Be7RuZn3 (Cmcm, #63); ML-r2SCAN; elastic tensor component C44 108 GPa
In5CuS8 (C2, #5); ML-r2SCAN; elastic tensor component C44 24 GPa
Rh4Ta4Sr3 (Immm, #71); ML-r2SCAN; elastic tensor component C44 32 GPa
Sc2NiSn (Cmcm); ML-r2SCAN; elastic tensor component C44 45 GPa